compound; space group; system; functional; remark; result
AuAsAt; P-1; -; ML-DFT (r2SCAN); -; mean electron mass 0.35 electron masses
MgRh2Se4; C2/m; -; ML-hybrid DFT (HSE06); -; hole mass 0.86 m_e
LiPb2BiO4; Pmmn; -; ML-r2SCAN+rVV10; -; energy of formation -1.41 eV per atom
Cs2FrRuO4; I-4; -; ML-DFT (r2SCAN); -; energy of formation -1.40 eV per atom
SrMg5Ta2O2N6; Pc; -; ML-DFT (r2SCAN); -; static permittivity 27.3
InGaAl2O6; C2/c; point defect V_{In}; ML-r2SCAN+rVV10 with HSE06 band edges; further charges may be stable; transition level above valence band (0/-1) 1.63 eV
Sr0.5Pb0.5SnO3/K0.5Ag0.5TaO3 on KNbO3(001); -; -; an ML model of a dielectric-dependent hybrid with spin–orbit coupling; this method failed a lab check; hole barrier from the first layer into the second 0.38 eV
ScFeRu2C; P4/mmm; neutral point defect V_{Fe}, Fe-rich chemical potentials; ML-DFT (r2SCAN); -; defect formation energy 1.47 eV
cubic KMgF3(100)/hexagonal Ba4Ta2O9(10-10) junction; -; -; ML-r2SCAN+rVV10; this method failed a lab check; work of separation 0.81 J/m²
AgICl2; C2/m; -; ML-r2SCAN+rVV10; -; hole mass 1.03 m_e
Fe2Ni8Sn3Sb3; P2/m; -; ML-DFT (r2SCAN); -; plasma frequency 3.60 eV
In2BiTe; P4/mmm; -; ML-r2SCAN+rVV10; -; predicted band gap 0.00 eV
W2Se3S3; Pn-3; -; ML-r2SCAN+rVV10; -; predicted band gap 0.58 eV
BeAl2Ta2O9; Cc; point defect Ta_{Be}, defect formation energy minimized over growth conditions; ML-r2SCAN with HSE06 band edges; further charges may be stable; formation energy with Fermi level in mid gap -2.03 eV
NaGa2AsN4; I-4; (100)-oriented surface; ML-DFT (r2SCAN); -; ionization potential 4.86 eV
GaC6As; P63mc; -; ML-DFT (r2SCAN); -; static permittivity 5.63